{"compound": "rhombohedral molybdenum disulfide (0001)/tetragonal lanthanum oxyfluoride (101) heterojunction", "method": "ML-r2SCAN+rVV10 with HSE06 band edges", "VBO (MoS2 relative to LaOF) [eV]": 1.11}
{"compound": "cubic sodium selenide (110)/cubic barium stannate (110) heterojunction", "method": "ML-r2SCAN+rVV10 with HSE06 band edges", "VBO (Na2Se relative to BaSnO3) [eV]": 1.57}
{"compound": "C2 BaTi2O5(10-1) on I4/mmm Sr2TiO4(001)", "method": "ML-r2SCAN+rVV10 with HSE06 band edges", "VBO (BaTi2O5 relative to Sr2TiO4) [eV]": -0.07}
{"compound": "rhombohedral cesium dichloroiodide (01-12)/palmierite-type Ba3P2O8(0001) heterojunction", "method": "ML-r2SCAN+rVV10 with HSE06 band edges", "VBO (CsICl2 relative to Ba3P2O8) [eV]": -1.18}
{"compound": "rhombohedral NaScO2(0001)/tetragonal tellurium dioxide (101) heterojunction", "method": "ML-r2SCAN+rVV10 with HSE06 band edges", "VBO (NaScO2 relative to TeO2) [eV]": 1.30}
{"compound": "tetragonal Sr2ZnN2(110)/orthorhombic MgTe2O5(001) heterojunction", "method": "ML-r2SCAN+rVV10 with HSE06 band edges", "VBO (Sr2ZnN2 relative to MgTe2O5) [eV]": 0.58}
{"compound": "rhombohedral RbLaO2(0001)/cubic germanium(111) heterojunction, lattice match 2", "method": "ML-r2SCAN+rVV10 with HSE06 band edges", "VBO (RbLaO2 relative to Ge) [eV]": -0.80}
{"compound": "rhombohedral copper aluminum oxide (01-12)/hexagonal actinium bromide (10-10) heterojunction", "method": "ML-r2SCAN+rVV10 with HSE06 band edges", "VBO (CuAlO2 relative to AcBr3) [eV]": 1.73}